Neural-network predictions for known or invented materials (not calculations):

With ML-r2SCAN, we obtain for Ni3Mo2N4 (space group C2/m) a formation energy of -0.18 eV per atom.

Calculations on Tl3SiSe3 (space group C2/m) with ML-r²SCAN+rVV10 yield a formation energy of -0.50 eV per atom.